Rough figures, taken from calculations and perturbed at random

Formula  Symmetry  Case  Method  Remark  Result
4H-SiC  -  nearest-neighbour pair of one C atom in place of a host Si atom and Mg at a site normally held by Si  approximate HSE06  -  binding energy of the neutral pair 0.58 eV
HfO2  Pca21  Mg_Hf-Sr_Hf complex  approximate HSE06  the host may rearrange around Mg_Hf–Sr_Hf(0); the host may rearrange around Mg_Hf(0)  fixed-charge binding energy for Mg_Hf(0) + Sr_Hf(0) → Mg_Hf–Sr_Hf(0) 2.02 eV